ML-r²SCAN+rVV10 predicts that the cubic BaZrO₃(100)/monoclinic PrCuS₂(011) interface has a dipole potential step across the interface of -1.16 eV.